Predictions of a model fitted to DFT for possibly hypothetical materials (not first-principles results).

Calculations on BiInZnO6 [P63mc] with ML-r2SCAN yield an elastic modulus of 112 GPa.
With ML-r2SCAN, we obtain for La2Ir3YGe4 [Amm2] an imaginary dielectric function ε2(633 nm) of 14.0.
With ML-r2SCAN, we obtain for La3Mn2Cu2Sn4 [P3] a vF,rms of 2.42 ×10⁵ m/s.
Calculations on Ca2PdPt3Sn4 [P-4m2] with ML-r2SCAN yield a predicted Eg (with SOC) of 0.00 eV.
Calculations on Ba2Sr2LaYRe6 [P-6] with ML-r2SCAN yield a reflectance at 450 nm of 46.4 %.
With ML-r2SCAN, we obtain for Sr3Ga4Si2 [C2/m] a C11 of 125 GPa.
With ML-r2SCAN, we obtain for Mg2ZnIn [P4/mmm] an average volume per atom of 20.2 Å³ per atom.
With ML-r2SCAN, we obtain for La5Zn2Ge [I4/mcm] an incompressibility K of 42 GPa.
With ML-r2SCAN, we obtain for Ti3In35Ga4Co14 [I-4m2] a ħω_p (intraband, unscreened) of 2.35 eV.
With ML-r2SCAN, we obtain for Mg8PdSi2 [C2/m] an Im ε_inter at ħω = 0.5 eV of 39.2.
With ML-r²SCAN, against HSE06's band edges, we obtain for Y on Sc's site in ScTaO4 [P2/c] an ionization energy of the deepest defect level, measured from the nearer band edge of 0.73 eV.
With ML-r2SCAN, we obtain for BaY2Au3 [P4/mmm] a reflectance at the dip minimum of 30.8 %.
With ML-r²SCAN+rVV10, we obtain for ordered K0.375Rb0.625H [R-3m] an average volume per atom of 23.9 Å³ per atom.
With ML-r²SCAN + spin-orbit coupling, we obtain for RbLiBeBr4 [P21/m] a coefficient α of the SOC-induced valence-band spin splitting of 0.0000 eV Å.
Calculations on CuMgV2O7 [P-1] with ML-HSE06 yield a birefringence Δn of 0.156.
Calculations on the interface of InAs0.875Sb0.125 with GaSb, pseudomorphic on MgS0.3125Te0.6875(001) with ML-HSE06 + spin-orbit coupling yield a predicted band gap Eg of GaSb of 0.510 eV.
With ML-r2SCAN, we obtain for Y3Mg2Zr7Sc3In3 [F-43m] a mean sound velocity vm of 2.95 km s⁻¹.
With ML-r2SCAN, we obtain for BaNi(SnO3)2 [C2/c] a total IR intensity of 5793 km/mol.
Calculations on Pd2IrBi6 [P-31m] with ML-r²SCAN+rVV10 yield a longitudinal wave speed cL of 3.19 km s⁻¹.
With ML-r²SCAN shifted to the HSE06 gap, we obtain for BaTi(AsO4)2 [P-3] a refractive index at 589 nm of 1.89.
With ML-r²SCAN+rVV10, we obtain for TiB(210) with a Ni(111) overlayer (remark: this method failed a lab check) an equilibrium wetting angle θeq of 26 degrees.
Calculations on La3Ir2Zn [P4/mmm] with ML-r2SCAN yield a solar-weighted absorptance of an optically thick sample of 41.5 %.
With ML-r²SCAN shifted to the HSE06 gap + spin-orbit coupling, we obtain for Rb2Be2BiSb [P4mm] a refractive index n (λ → ∞) of 2.89.
Calculations on Ti6Cu2AgAu2SeO9 [P4/mmm] with ML-r²SCAN+rVV10 yield an elastic anisotropy index Aᵁ of 4.4.
Calculations on Cu4O(VO4)2 [P21/c] with ML-r²SCAN shifted to the HSE06 gap yield a predicted onset energy in excess of the band gap Eg of 0.068 eV.
With ML-HSE06, we obtain for the Li2TeCl6 (110) surface [Fm-3m] (from the bulk band edges) an electron affinity of 4.14 eV.
With ML-r²SCAN+rVV10, we obtain for the neutral V_Au defect in RbAuSiS3 [P-1] a M_tot(with vacancy) − M_tot(pristine) of 0.779 Bohr magnetons.
With ML-r²SCAN+rVV10, we obtain for Sc4VCoS7 [C2/m] a worst-axis ρ0λ of 213 ×10⁻¹⁶ Ω m².
Calculations on Y2MgBi [P4/mmm] with ML-r²SCAN+rVV10 yield an average imaginary part of the interband relative permittivity (800–2500 nm) of 20.5.
With ML-r2SCAN, we obtain for the ZrTa2O7 (100) surface [Pa-3] an occupied surface-state energy relative to the VBM of 0.72 eV.
With ML-r²SCAN+U, we obtain for MgSn5O8 [I-4m2] (at 300 kelvin) an isochoric heat capacity Cv of 2.12 MJ/(m³ K).
With ML-r2SCAN, we obtain for Mn3Nb [P63/mmc] a fractional change in magnetic moment per fractional change in volume of 1.42.